crystal, theory, shortest nearest-neighbour distance across the interface [Å]
cubic InAs(110)/chalcopyrite CuBS2(110) stack, ML-r2SCAN+rVV10, 2.25
cubic GeTe(110)/orthorhombic BaZnF4(010) stack, ML-r2SCAN+rVV10, 2.90
hexagonal BeO(10-10)/rhombohedral CaSnF6(01-12) stack, ML-r2SCAN+rVV10, 1.64
hexagonal Zn(0001)/monoclinic MgV2O6(001) stack, ML-r2SCAN+rVV10, 2.12
"cubic YPd3(111)/hexagonal LiO(11-20) stack, coincidence cell 3", ML-r2SCAN+rVV10, 2.08
Nowotny–Juza LiZnP(110)/tetragonal AlInAs2(100) [zincblende (110)] stack, ML-r2SCAN+rVV10, 2.39
t-ZrO2(100)/cubic GeTe(110) stack, ML-r2SCAN+rVV10, 1.85
P-4m2 InGaSb2(100) [zincblende (110)] on Fm-3m BaTe(100), ML-r2SCAN+rVV10, 3.03
Fm-3m Rh(100) on P63/mmc MoS2(0001), ML-r2SCAN+rVV10, 2.29
half-Heusler YPtSb(110)/orthorhombic RuSb2(110) stack, ML-r2SCAN+rVV10, 2.70
Cmcm La3TaO7(110) on P63/mmc Co(0001), ML-r2SCAN+rVV10, 1.94
Fd-3m MgSc2S4(110) on Fm-3m NaCl(100), ML-r2SCAN+rVV10, 2.54
P6/mmm AlB2(10-12) on Cmcm FeAl6(001), ML-r2SCAN+rVV10, 2.08
orthorhombic YAlO3(100)/inverse perovskite Ti3InN(111) stack, ML-r2SCAN+rVV10, 1.94
cubic LaB6(111)/tetragonal Si3Ge(112) [diamond structure (110)] stack, ML-r2SCAN+rVV10, 2.08
hexagonal PbI2(0001) [4H polytype]/D0a Cu3Al(021) stack, ML-r2SCAN+rVV10, 2.93